Estimates for ideal, clean interfaces

estimated r2SCAN+rVV10 run on rutile-type IrO2(110) deposited on Chevrel-phase Mo3Te4(10-11) finished: work of separation = 1.12 J/m²
estimated r2SCAN+rVV10 run on cubic ScS(100) deposited on cubic BaTe(100) (remark: this method failed a lab check: work of separation) finished: work of separation = 0.35 J/m²
estimated r2SCAN+rVV10 run on Pmmn CuTe(001) on Fm-3m MnO(100) (remark: this method failed a lab check: work of separation) finished: work of separation = 0.57 J/m²
estimated r2SCAN+rVV10 run on cubic ZnS(100) deposited on cubic GaP(100) finished: work of separation = 2.5 J/m²
estimated r2SCAN+rVV10 run on cubic SrMg(110) deposited on hexagonal CrSb(0001) finished: work of separation = 1.57 J/m²
estimated r2SCAN+rVV10 run on hexagonal WC(10-10) deposited on orthorhombic CrB(111) finished: work of separation = 4.56 J/m²
estimated r2SCAN+rVV10 run on F-43m AlSb(111)A on R-3m TlSbTe2(0001) finished: work of separation = 0.58 J/m²
estimated r2SCAN+rVV10 run on cubic TiRu(110) deposited on orthorhombic CdP2(100) (remark: this method failed a lab check: work of separation) finished: work of separation = 2.21 J/m²
estimated r2SCAN+rVV10 run on P2/c ScNbO4(010) on P63mc GaN(10-10) finished: work of separation = 1.91 J/m²
estimated r2SCAN+rVV10 run on I4/m Hf5Te4(110) on Cmcm ZrSi2(001) finished: work of separation = 1.96 J/m²
estimated r2SCAN+rVV10 run on CsCl-type HoRh(100) deposited on CsCl-type TbMg(100) finished: work of separation = 3.33 J/m²
estimated r2SCAN+rVV10 run on AlB2-type ThNi2(0001) deposited on B1 MgO(100) (remark: this method failed a lab check: work of separation) finished: work of separation = 1.03 J/m²
estimated r2SCAN+rVV10 run on monoclinic ZrSe3(001) deposited on cubic GaP(100) finished: work of separation = 0.31 J/m²
estimated r2SCAN+rVV10 run on trigonal GeO2(10-10) deposited on orthorhombic BaBr2(001) finished: work of separation = 0.89 J/m²
estimated r2SCAN+rVV10 run on Fm-3m TaC(100) on P63/mmc MoS2(0001) (remark: this method failed a lab check: work of separation) finished: work of separation = 0.71 J/m²
estimated r2SCAN+rVV10 run on hexagonal Ti3Se4(10-10) deposited on tetragonal SrCu2O2(100) (remark: this method failed a lab check: work of separation) finished: work of separation = 1.53 J/m²
estimated r2SCAN+rVV10 run on D03-ordered Fe3Al(100) deposited on orthorhombic LaAsTe(001) (remark: this method failed a lab check: work of separation) finished: work of separation = 1.82 J/m²
estimated r2SCAN+rVV10 run on half-Heusler HoNiSb(110) deposited on tetragonal CuGaS2(110) finished: work of separation = 1.32 J/m²
estimated r2SCAN+rVV10 run on Ta3N5(011)/Zr(0001) interface (remark: this method failed its lab check) finished: work of separation = 3.14 J/m²
estimated r2SCAN+rVV10 run on I4/m Hf5Te4(100) on R-3c NdAlO3(10-14) (remark: this method failed a lab check: work of separation) finished: work of separation = 0.9 J/m²
estimated r2SCAN+rVV10 run on Fd-3m YIr2(111) on P4/nmm TmOI(001) (remark: this method failed a lab check: work of separation) finished: work of separation = 1 J/m²
estimated r2SCAN+rVV10 run on orthorhombic PdGe(111) deposited on hexagonal Ho(10-11) finished: work of separation = 3.6 J/m²
estimated r2SCAN+rVV10 run on Pm-3m ThRh3(100) on I4/mcm Ba3TiS5(001) (remark: this method failed a lab check: work of separation) finished: work of separation = 1.66 J/m²
estimated r2SCAN+rVV10 run on rhombohedral PdCoO2(0001) deposited on Td-TaIrTe4(001) finished: work of separation = 2.35 J/m²
estimated r2SCAN+rVV10 run on monoclinic Pt5Se4(001) deposited on orthorhombic Rb2S5(001) (remark: this method failed a lab check: work of separation) finished: work of separation = 0.58 J/m²
estimated r2SCAN+rVV10 run on cubic TbHg(100) deposited on orthorhombic TiSi(110) finished: work of separation = 2.75 J/m²
estimated r2SCAN+rVV10 run on TiSi2(010) (Cmcm) deposited on tetragonal W2B(001) finished: work of separation = 5.8 J/m²
estimated r2SCAN+rVV10 run on Fm-3m SrTe(100) on Pbam Ca2SnO4(010) finished: work of separation = 0.87 J/m²
estimated r2SCAN+rVV10 run on TiAl3-type NbGa3(001) deposited on monoclinic HfSe3(101) (remark: this method failed a lab check: work of separation) finished: work of separation = 1.79 J/m²
estimated r2SCAN+rVV10 run on tetragonal Mo2B(001) deposited on hexagonal MoS2(0001) (remark: this method failed a lab check: work of separation) finished: work of separation = 1.88 J/m²
estimated r2SCAN+rVV10 run on P-62m Pd2Si(10-10) on R-3m SrSn2As2(0001) finished: work of separation = 1.23 J/m²
estimated r2SCAN+rVV10 run on cubic ZrRu(110) deposited on half-Heusler HoNiSb(110) (remark: this method failed a lab check: work of separation) finished: work of separation = 3.15 J/m²